Estimated by a model fitted to DFT

hexagonal Na3P(0001) covered by hexagonal BN(0001) | surrogate r2SCAN+rVV10 | interfacial work of separation 0.26 J m-2
cubic Mo3Ge(100) covered by TiSi2(010) (Cmcm) | surrogate r2SCAN+rVV10 | interfacial work of separation 4.63 J m-2
monoclinic Ti8Se3(001) covered by orthorhombic CuTe(001) | surrogate r2SCAN+rVV10 | interfacial work of separation 1.55 J m-2
Pm-3m TbMg(110) on Cmcm Gd3NbO7(100) | surrogate r2SCAN+rVV10 (remark: this method failed a lab check: work of separation) | interfacial work of separation 1.7 J m-2
cubic AlAs(110) covered by hexagonal Hf5Ge3(10-10) | surrogate r2SCAN+rVV10 (remark: this method failed a lab check: work of separation) | interfacial work of separation 2.35 J m-2
P63/mmc Be(0001) on Pnma CaTiO3(001) | surrogate r2SCAN+rVV10 (remark: this method failed a lab check: work of separation) | interfacial work of separation 1.2 J m-2
AlB2-type YSi2(10-10) covered by bcc Ta(111) | surrogate r2SCAN+rVV10 | interfacial work of separation 4.06 J m-2
Pm-3m KTaO3(110) on I-42d CuAlSe2(110) | surrogate r2SCAN+rVV10 | interfacial work of separation 1.31 J m-2
rock salt-type HfN(001)/Y(0001) interface | surrogate r2SCAN+rVV10 (remark: this method has passed no lab check, and failed one on pairs that react) | interfacial work of separation 2.56 J m-2
cubic YZn(111) covered by hexagonal Mg(0001) | surrogate r2SCAN+rVV10 | interfacial work of separation 1.82 J m-2
hexagonal AuSn(10-11) covered by cubic LaH2(111) | surrogate r2SCAN+rVV10 | interfacial work of separation 1.83 J m-2
V-terminated A15-type V3Si(111)/Cr(110) interface | surrogate r2SCAN+rVV10 (remark: this method has passed no lab check, and failed one on pairs that react) | interfacial work of separation 4.14 J m-2
cubic NaCl(110) covered by C15 YPt2(110) | surrogate r2SCAN+rVV10 (remark: this method failed a lab check: work of separation) | interfacial work of separation 0.67 J m-2
cubic Li3Sb(100) covered by tetragonal V3B2(100) | surrogate r2SCAN+rVV10 (remark: this method failed a lab check: work of separation) | interfacial work of separation 2.25 J m-2
orthorhombic BaGeO3(001) covered by cubic ZrIr3(111) | surrogate r2SCAN+rVV10 (remark: this method failed a lab check: work of separation) | interfacial work of separation 1.43 J m-2
Fd-3m ZnFe2O4(100) on Pnnm FeSe2(101) | surrogate r2SCAN+rVV10 | interfacial work of separation 1.64 J m-2
F-43m ZnSe(111)A on F-43m ZnS(111)B | surrogate r2SCAN+rVV10 | interfacial work of separation 1.61 J m-2
F-43m CdS(110) on P42/mnm GeO2(110) | surrogate r2SCAN+rVV10 | interfacial work of separation 0.39 J m-2
hexagonal La10Si8O3(10-10) covered by cubic Ir(111) | surrogate r2SCAN+rVV10 | interfacial work of separation 3.9 J m-2
orthorhombic Rb2Se3(110) covered by antifluorite Rh2P(111) | surrogate r2SCAN+rVV10 (remark: this method failed a lab check: work of separation) | interfacial work of separation 0.82 J m-2
cubic RuSi(100) covered by cubic K2PdCl6(100) | surrogate r2SCAN+rVV10 | interfacial work of separation 1 J m-2
Fd-3m PrMg2(100) on Fm-3m LiH(100) | surrogate r2SCAN+rVV10 (remark: this method failed a lab check: work of separation) | interfacial work of separation 0.71 J m-2
Fm-3m NdTe(100) on Pm-3m Ca3PN(110) | surrogate r2SCAN+rVV10 (remark: this method failed a lab check: work of separation) | interfacial work of separation 0.86 J m-2
hexagonal TaB2(10-12) covered by orthorhombic Nb2C(201) | surrogate r2SCAN+rVV10 | interfacial work of separation 4.17 J m-2
cubic Cu3NbSe4(100) covered by cubic YMg(100) | surrogate r2SCAN+rVV10 (remark: this method failed a lab check: work of separation) | interfacial work of separation 2.21 J m-2
bcc Nb(110) covered by cubic LaNi2(111) | surrogate r2SCAN+rVV10 | interfacial work of separation 2.7 J m-2
trigonal SiO2(10-10) covered by monoclinic Pd5B2(100) | surrogate r2SCAN+rVV10 (remark: this method failed a lab check: work of separation) | interfacial work of separation 2.75 J m-2
I41/amd Sn(100) on Pm-3m HoHg(110) | surrogate r2SCAN+rVV10 | interfacial work of separation 1.76 J m-2
P63/mmc Tm(10-10) on Fm-3m DyH2(110) | surrogate r2SCAN+rVV10 | interfacial work of separation 1.76 J m-2
monoclinic Bi2Se3O10(110) covered by tetragonal CoPt(001) | surrogate r2SCAN+rVV10 (remark: this method failed a lab check: work of separation) | interfacial work of separation 2.1 J m-2
cubic BP(110) covered by β-Mo2N(101) | surrogate r2SCAN+rVV10 (remark: this method failed a lab check: work of separation) | interfacial work of separation 3.75 J m-2
cubic ZnSe(111)B covered by hexagonal Zr5Al3C(0001) | surrogate r2SCAN+rVV10 (remark: this method failed a lab check: work of separation) | interfacial work of separation 2.13 J m-2